Estimates from a network trained on simulations for materials that may not exist:

ML-r2SCAN run on silver bismuth titanium selenide (Ag3Bi3TiSe8) [#166] finished: optical dielectric constant = 19.4
ML-r2SCAN run on Sr2Ca3MgAg6N6 [P21] finished: optical dielectric constant = 8.2
ML-r2SCAN and r2SCAN+rVV10 run on Bi2Ca3O4Te2 [#166] finished: optical dielectric constant = 8.2
ML-r2SCAN and HSE06 run on Gd2RuO6 [C2/c] finished: optical dielectric constant = 4.83